Estimated by a model fitted to DFT

- C (space group Fd-3m), phosphorus substitutional adjacent to a cobalt interstitial defect: ML-predicted HSE06 hybrid DFT Eb (energy cost of separating the pair) for (P_C–Co_i)[+] formed from P_C[+] + Co_i[0] 0.05 eV
- ordered Hf0.5Zr0.5O2 (space group Pc), substitutional boron impurity at the zirconium site adjacent to a substitutional tungsten impurity at the zirconium site, an ordered alloy: ML-estimated HSE06 hybrid DFT (remark: shallow levels aren't counted) (3-/4-) CTL above the VBM 5.15 eV